{"compound": "P21/c BaO2H2(011) on I-42d CuGaS2(101)", "method": "ML-r2SCAN+rVV10", "remark": "this method failed a lab check", "work of separation [J/m²]": 0.81}
{"compound": "K2MgCdSb2", "space_group": "P-4m2, tetragonal", "system": "(100) surface plane, from the bulk band edges", "method": "ML-HSE06", "ionization potential [eV]": 3.74}
{"compound": "TmAg3Te3", "space_group": "R-3, rhombohedral", "system": "neutral missing Ag atom (v_Ag), Ag-rich", "method": "ML-r2SCAN+rVV10", "formation energy [eV]": 0.29}
{"compound": "amorphous 62.4TiO2–30.1ZrO2–7.5Ta2O5 (mol%)", "method": "ML-r2SCAN with HSE06's shift", "remark": "a learned potential made the glass; this method failed a lab check", "estimated Tauc gap [eV]": 4.17}
{"compound": "Ho2O3 (holmia)", "space_group": "C2/m, monoclinic", "method": "ML-r²SCAN", "static dielectric constant": 20.1}
{"compound": "Ti(SeO3)2", "space_group": "P2_1/c, monoclinic", "method": "ML-DD-RSH-CAM with spin-orbit coupling", "estimated band gap [eV]": 5.25}
{"compound": "Li6BiSb", "space_group": "R-3m, rhombohedral", "system": "C incorporated on the Sb sublattice (C_Sb), in the growth that favours it most", "method": "ML-r2SCAN with HSE06 band edges", "remark": "further charges may be stable", "formation energy with Fermi level in mid gap [eV]": 2.42}
{"compound": "TiTa3Nb3", "space_group": "P2_1/m, monoclinic", "system": "Ta/Nb site exchange, charge: 0", "method": "ML-r²SCAN", "energy to exchange two nearby atoms [eV]": -0.16}
{"compound": "BaY2Ir", "space_group": "Pmmm", "method": "ML-r²SCAN", "shear modulus [GPa]": 16.2}
{"compound": "C5H7Cl2NO2", "space_group": "P2_1/c, monoclinic", "method": "ML-r2SCAN+rVV10", "hole mass [m_e]": 6.4}
{"compound": "Hf3Zn4Ni3IrPd9", "space_group": "Cm, monoclinic", "method": "ML-r²SCAN", "shear modulus [GPa]": 63}
{"compound": "amorphous 49Y2O3–26Al2O3–25Ta2O5 (mol%)", "method": "an ML model of a learned potential", "density [g/cm³]": 5.62}